Machine-learning estimates, not calculations

| formula | theory | remark | work per unit area to separate the interface into two free surfaces [J m⁻²] |
|---|---|---|---|
| CaPtO3(010) with an ε-GaSe(0001) overlayer | ML-r2SCAN+rVV10 | - | 0.73 |
| TmIn3(100) with a Nb(100) overlayer | ML-r2SCAN+rVV10 | - | 3.43 |
| SiO2(110) [I-42d] with an InSe(0001) [P63/mmc] overlayer | ML-r2SCAN+rVV10 | - | 0.65 |
| NaF(100) with a NbRu(101) overlayer | ML-r2SCAN+rVV10 | this method failed a lab check: work of separation | 0.73 |
| Sn(101) with a SrAg5(10-10) overlayer | ML-r2SCAN+rVV10 | - | 1.5 |
| MgSe(100) with a Zr3Te(110) overlayer | ML-r2SCAN+rVV10 | this method failed a lab check: work of separation | 1.73 |
| PtCoO2(0001) with a Sc3InN(111) overlayer | ML-r2SCAN+rVV10 | - | 6.08 |
| SnF3(100) with a LiAlSi(110) overlayer | ML-r2SCAN+rVV10 | - | 1.44 |